These calculated values have been blurred a little, so none is exact

Formula	System	Method	Remark	Binding energy for Al_Si(+1) + Al_Si(+1) → Al_Si–Al_Si(+2) [eV]
hafnon, HfSiO4	Al_Si substitutional defect as a nearest neighbour of one Al atom in place of a host Si atom	approximate HSE06	the host may rearrange around Al_Si–Al_Si(+2)	1.32